{"formula": "tetragonal Zn₂YPN₄", "sg": "I-4", "case": "S on the N site", "xc": "ML-HSE06", "remark": "further charges may be stable", "trap level E_t − E_v (0/+1) [eV]": 3.59}
{"formula": "Nb₃Zr/amorphous HfSiO₄ gate stack", "xc": "ML-r²SCAN", "remark": "a learned potential made the glass", "rigid work of separation [J/m²]": 2.31}